At the ML-DFT-r2SCAN level, Y4Zr12Al3Ga9Pd8 [R3] shows a longitudinal sound speed of 5.09 km/s.
According to ML-DFT-r2SCAN, MoCoSi [Pnma] has a longitudinal sound speed of 7.18 km/s.
According to ML-DFT-r2SCAN, GdRhO4 [P2_1/c] has a longitudinal sound speed of 5.55 km/s.
According to ML-r2SCAN+rVV10, YAg3S3 [R-3] has a longitudinal sound speed of 3.85 km/s.